crystal, symmetry, functional, result
BaAu3GaS4, Pnna, ML-DFT (r2SCAN), hole Frohlich coupling 1.59
Bi2MgIrO6, "P21/c, monoclinic", ML-DFT (r2SCAN), elastic constant (C12) 84 GPa
SmRh(100) on a SrF2(111) substrate, -, ML-r2SCAN+rVV10, interface dipole 1.36 eV
Ge8SnBi5, "I-4, tetragonal", ML-r2SCAN+rVV10, elastic constant (C44) 15.1 GPa